Estimated by a model fitted to DFT

A single Ni atom replacing Ga next to a single K atom replacing Ga in wurtzite GaN was studied in ML-HSE06, where its binding energy (positive if they attract) (Fermi level at the valence band's top) equals 0.84 eV.

Within ML-predicted HSE06, the Sr-on-Hf substitution adjacent to substitutional Al on the Hf site in monoclinic HfO2 is found to have a binding energy (positive if they attract) (Fermi level at the conduction band's bottom) of 0.22 eV.

A nearest-neighbor pair of a Fe_i interstitial and substitutional Cl on the O sublattice in monoclinic ZrO2 was studied in ML-HSE06, where its binding energy (positive if they attract) (Fermi level at mid-gap) equals -0.06 eV.

Within ML-predicted HSE06, the Ge_Mo-Hf_Mo pair in 2H-MoS2 (P63/mmc) is found to have a binding energy of the complex formed via Ge_Mo(-1) + Hf_Mo(-1) → Ge_Mo–Hf_Mo(-2) of 0.06 eV.

The Ga_Si-C_i pair in zinc-blende SiGe (F-43m) (an ordered alloy) was studied in ML-predicted HSE06, where its binding energy (positive if they attract) (Ga_Si(-1) + C_i(0) → Ga_Si–C_i(-1)) equals 0.27 eV.

An extra, interstitial Hf atom beside a Ta atom occupying a Zr site in HfZrO4 (Pc) (an ordered alloy) was studied in estimated HSE06, where its binding energy (attraction positive) for Ta_Zr(+1) + Hf_i(+2) → Ta_Zr–Hf_i(+3) equals 0.13 eV.

Within ML-predicted HSE06, Sn occupying one Ga site adjacent to the Li interstitial in monoclinic Ga2O3 is found to have a binding energy with pair and constituents neutral of -0.27 eV.

Within ML-estimated HSE06, Ge on Ga's site next to Sn on Ga's site in zinc-blende GaP (F-43m) is found to have a neutral complex dissociation energy of -0.32 eV.

Within estimated HSE06, P on W's site next to interstitial N in bulk 2H-WS2 is found to have a binding energy of the pair in charge state 0 of 1.43 eV.

Within ML-HSE06, a complex of Nb replacing an In atom and the In vacancy in zinc-blende InP (F-43m) is found to have a E_B (neutral) of 2.02 eV.

Zr on Zn's site next to a vacancy of S in zinc-blende ZnS (F-43m) was studied in ML-estimated HSE06, where its binding energy, neutral complex from neutral partners equals 1.51 eV.

A Ni_i interstitial beside chlorine at an oxygen site in rutile SnO2 (P42/mnm) was studied in estimated HSE06, where its E_B (neutral) equals 0.21 eV.

Within ML-HSE06, Si at a site normally held by La directly beside the Na interstitial in A-La2O3 is found to have a binding energy evaluated at mid-gap of 0.4 eV.

The Y_Si substitutional defect immediately neighbouring a single H interstitial in orthorhombic Si2N2O was studied in estimated HSE06, where its stabilization energy of the pair in Y_Si(-1) + H_i(+1) → Y_Si–H_i(0) equals 1.81 eV.

Within estimated HSE06, substitutional C on the Al site directly beside a single Na atom replacing Al in θ-Al2O3 (C2/m) is found to have a fixed-charge binding energy for C_Al(-1) + Na_Al(-2) → C_Al–Na_Al(-3) of -0.21 eV.

Within ML-predicted HSE06, substitutional Re on the Ga site as a nearest neighbour of the Zn_Ga substitutional defect in zinc-blende GaSb is found to have a binding energy (Fermi level at mid-gap) of 0.17 eV.

Within ML-HSE06, the nearest-neighbour pair of the Mg_In substitutional defect and substitutional P on the O site in bixbyite In2O3 is found to have a pair binding energy at total charge +4 of 2.93 eV.

Interstitial Mn next to interstitial vanadium (V, which isn't a vacancy) in diamond cubic Si (Fd-3m) was studied in ML-hybrid DFT (HSE06), where its pair binding energy (Mn$_{\mathrm{i}}^{+1}$ + vanadium$_{\mathrm{i}}^{+1}$ ⇌ (Mn$_{\mathrm{i}}$-vanadium$_{\mathrm{i}}$)$^{+2}$, positive means attraction) equals 0.64 eV.

A complex of substitutional Ti on the Si site and C substituting for Hf at nearest-neighbour separation in hafnon, HfSiO4 was studied in surrogate HSE06, where its binding energy (attraction positive) for C_Hf(-4) + Ti_Si(-2) → C_Hf–Ti_Si(-6) equals -0.14 eV.

The Ba_In substitutional defect and Be substituting for In on neighbouring sites in CuAu-I ordered InGaAs2 (P-4m2) (an ordered alloy) was studied in ML-estimated HSE06, where its binding energy for all-neutral constituents equals 0.79 eV.

Within estimated HSE06, Cl on C's site next to O on Si's site in 4H-SiC is found to have a binding energy (positive if they attract) (between neutral defects) of 4.38 eV.

Within ML-estimated HSE06, the nearest-neighbour configuration of one Cd atom in place of a host Ga atom and a single Li atom replacing Ga in zinc-blende GaAs is found to have a binding energy (positive if they attract) (Fermi level at mid-gap) of -0.52 eV.

The Mn_Cu substitutional defect paired with Sb occupying one Cu site at nearest-neighbour distance in cuprite Cu2O was studied in estimated HSE06, where its stabilization energy of the pair in Mn_Cu(0) + Sb_Cu(0) → Mn_Cu–Sb_Cu(0) equals 0.35 eV.

Within ML-predicted HSE06, one O atom in place of a host N atom paired with the Zr_Si substitutional defect at nearest-neighbour distance in β-Si3N4 (P63/m) is found to have a complex binding energy, O_N(-1) + Zr_Si(-2) → O_N–Zr_Si(-3) of 1.49 eV.